Neural-network predictions for materials that may not exist (not first-principles results):

Br7STa3 (Cm)
functional: ML-r2SCAN+rVV10
electron effective mass: 2.59 m_e